Rough figures, taken from calculations and perturbed at random

When Na interstitial migration in GaAs (gallium monoarsenide) (F-43m) (zinc-blende, singly positive) is calculated with approximate r2SCAN, the barrier to long-range migration in three dimensions is 0.94 eV.